ML-DFT-r2SCAN predicts that paired Ag-on-Nd and Nd-on-Ag antisites in cubic AgMg₂Nd [No. 225] (charge: 0) has a site-exchange energy for two neighboring atoms of 1.27 eV.

ML-DFT-r2SCAN predicts that a pair of W_La and La_W antisite defects in La6WO12 [R-3] (charge: 0) has a site-exchange energy for two neighboring atoms of 2.85 eV.

ML-DFT-r2SCAN predicts that a pair of Ni_Ru and Ru_Ni antisite defects in NiRuSe4 [P2_1/c] (charge: 0) has a site-exchange energy for two neighboring atoms of 0.65 eV.

ML-DFT-r2SCAN gives Tl and Ge on each other's sites in La18Tl4GeS31 [P-42m] (charge: 0) a site-exchange energy for two neighboring atoms of 1.18 eV.

ML-DFT-r2SCAN gives a pair of Sn_Mg and Mg_Sn antisite defects in MgSn2 [P6_3/mmc] (charge: 0) a site-exchange energy for two neighboring atoms of 0.58 eV.

ML-DFT-r2SCAN predicts that a pair of Pd_Mn and Mn_Pd antisite defects in MnPd3O8 [R-3m] (charge: 0) has a site-exchange energy for two neighboring atoms of 0.61 eV.

ML-DFT-r2SCAN predicts that a pair of Mo_Te and Te_Mo antisite defects in CoMoTe4 [P3m1] (charge: 0) has a site-exchange energy for two neighboring atoms of 4.67 eV.

ML-DFT-r2SCAN predicts that a pair of Ge_Pd and Pd_Ge antisite defects in Pd8Al2Ge [C2/m] (charge: 0) has a site-exchange energy for two neighboring atoms of 1.35 eV.

ML-DFT-r2SCAN gives a pair of In_N and N_In antisite defects in In2Ga3O6N [P3m1] (charge: 0) a site-exchange energy for two neighboring atoms of 7.71 eV.

ML-DFT-r2SCAN predicts that Au and Y on each other's sites in YAu3C3 [P63/mmc] (charge: 0) has a site-exchange energy for two neighboring atoms of 3.68 eV.

ML-DFT-r2SCAN predicts that a pair of Au_Cu and Cu_Au antisite defects in Mg2CuAu4 [I4/mmm] (charge: 0) has a site-exchange energy for two neighboring atoms of 0.23 eV.

ML-DFT-r2SCAN predicts that a pair of Mn_Sn and Sn_Mn antisite defects in MnSn [C2/m] (charge: 0) has a site-exchange energy for two neighboring atoms of 1.26 eV.

ML-DFT-r2SCAN gives a pair of As_Pd and Pd_As antisite defects in Ba16As5Pd9 [Pm] (charge: 0) a site-exchange energy for two neighboring atoms of 0.31 eV.

ML-r²SCAN+U gives a pair of Fe_Cu and Cu_Fe antisite defects in CuFeF4 [C2/c] (charge: 0) a site-exchange energy for two neighboring atoms of 0.48 eV.

ML-DFT-r2SCAN gives a pair of B_Mn and Mn_B antisite defects in Mn7Si2B6 [I-4m2] (charge: 0) a site-exchange energy for two neighboring atoms of 4.01 eV.

ML-DFT-r2SCAN predicts that a pair of Ir_Rh and Rh_Ir antisite defects in Fe2RhIr3 [Cmcm] (charge: 0) has a site-exchange energy for two neighboring atoms of -0.10 eV.

ML-r²SCAN+rVV10 gives a pair of Mg_Hg and Hg_Mg antisite defects in ordered Hg0.25Mg0.75Te [P-4m2] (charge: 0) a site-exchange energy for two neighboring atoms of -0.04 eV.

ML-DFT-r2SCAN predicts that a pair of Al_Zr and Zr_Al antisite defects in Zr2Al [I4/mmm] (charge: 0) has a site-exchange energy for two neighboring atoms of 1.13 eV.

ML-DFT-r2SCAN predicts that Rh and Mo on each other's sites in HfMoRhSn [F-43m] (charge: 0) has a site-exchange energy for two neighboring atoms of -0.01 eV.

ML-r²SCAN+rVV10 predicts that a pair of O_Se and Se_O antisite defects in Al2OSe2 [P4/nmm] (charge: 0) has a site-exchange energy for two neighboring atoms of 2.83 eV.

ML-DFT-r2SCAN gives a pair of Mg_Mo and Mo_Mg antisite defects in Mo3Mg8 [C2/m] (charge: 0) a site-exchange energy for two neighboring atoms of 1.17 eV.

ML-DFT-r2SCAN predicts that a pair of Sc_Ge and Ge_Sc antisite defects in Y8Sc4Ge3O24 [C2/m] (charge: 0) has a site-exchange energy for two neighboring atoms of 1.09 eV.

ML-r²SCAN+U gives a pair of Mg_Ni and Ni_Mg antisite defects in Mg3NiO4 [Pm-3m] (charge: 0) a site-exchange energy for two neighboring atoms of 0.13 eV.

ML-DFT-r2SCAN gives Sr and Al on each other's sites in SrAl3B [Pmmm] (charge: 0) a site-exchange energy for two neighboring atoms of 3.37 eV.

ML-r²SCAN+rVV10 gives a pair of Ge_Bi and Bi_Ge antisite defects in GeBi2Te4 [R3m] (charge: 0) a site-exchange energy for two neighboring atoms of 0.04 eV.

ML-DFT-r2SCAN predicts that W and Y on each other's sites in Y2W4O15 [P21/c] (charge: 0) has a site-exchange energy for two neighboring atoms of 4.95 eV.

ML-DFT-r2SCAN predicts that C and Ta on each other's sites in Ta4AlC2 [Cmcm] (charge: 0) has a site-exchange energy for two neighboring atoms of 10.15 eV.

ML-DFT-r2SCAN predicts that a pair of Mg_Pd and Pd_Mg antisite defects in Eu4YMg4Pd3 [C2/m] (charge: 0) has a site-exchange energy for two neighboring atoms of 0.83 eV.

ML-DFT-r2SCAN gives a pair of W_Sb and Sb_W antisite defects in RbWSbO6 [P4_122] (charge: 0) a site-exchange energy for two neighboring atoms of 1.42 eV.

ML-DFT-r2SCAN predicts that a pair of Mo_Sb and Sb_Mo antisite defects in MoSbO5 [C2/c] (charge: 0) has a site-exchange energy for two neighboring atoms of 0.42 eV.

ML-DFT-r2SCAN gives a pair of B_As and As_B antisite defects in BAs [F-43m] (charge: 0) a site-exchange energy for two neighboring atoms of 3.08 eV.

ML-DFT-r2SCAN predicts that a pair of Fe_W and W_Fe antisite defects in Fe2W(CN)8 [I4/mcm] (charge: 0) has a site-exchange energy for two neighboring atoms of 2.22 eV.